Within ML-DFT-r2SCAN, YSiTe9Pt8 (#123) is found to have a ΔEf of -0.46 eV per atom.